These calculated values have been blurred a little, so none is exact

Task: estimate the approximate r²SCAN result for interstitial Mo ($\mathrm{Mo_{i}}$) diffusion in BAs [No. 216] (zinc-blende, net charge 0) (remark: In r2SCAN the search met a form with two or more host atoms on other elements' sites, 2.7 eV under the path's top).
Answer: barrier to long-range migration in three dimensions 3.55 eV

Task: estimate the approximate r²SCAN result for Pd migration by the vacancy mechanism in Mo [Im-3m] (bcc, on Mo's site, paired with a vacancy of Mo).
Answer: barrier to long-range migration in three dimensions 1.18 eV

Task: estimate the approximate HSE result for interstitial Al ($\mathrm{Al_{i}}$) diffusion in ZnSe (singly positive).
Answer: barrier to long-range migration in three dimensions 1.28 eV

Task: estimate the approximate r²SCAN result for As migration by the interstitial mechanism in Si [Fd-3m] (diamond-cubic, charge +1) (remark: In r2SCAN a form with the displaced host atom further from the guest, or the host further rearranged, lies up to 0.1 eV below the lowest compact form).
Answer: barrier to long-range migration in three dimensions 0.48 eV

Q: What does approximate r²SCAN give for interstitial Sn ($\mathrm{Sn_{i}}$) diffusion in GaSb (doubly positive)?
A: The barrier to long-range migration in three dimensions is 1.28 eV.

Q: What does approximate HSE give for interstitial N ($\mathrm{N_{i}}$) diffusion in SnO$_2$ [No. 136] (rutile, singly positive, unpaired electrons: 2) (remark: If the spin changes on the way, to 0 unpaired electrons, the barrier in r2SCAN could be as low as 1.06 eV; If the spin changes on the way, to 0 unpaired electrons, the barrier in HSE06 could be as low as 1.03 eV)?
A: The migration barrier E$_m$ in the [1 -1 0] direction is 2.34 eV.

Task: estimate the approximate HSE result for interstitial B ($\mathrm{B_{i}}$) diffusion in AlAs (singly negative).
Answer: barrier to long-range migration in three dimensions 0.88 eV

Task: estimate the approximate r²SCAN result for diffusion of Ru-site Pt via Ru vacancies in Ru.
Answer: energy barrier for migration within the (0 0 1) plane 2.45 eV